B₂CdGeAs₄ (I-4, No. 82), point defect C_As by ML-HSE06 hybrid DFT (remark: further charges may be stable) -> transition level below conduction band (0/-1) 1.03 eV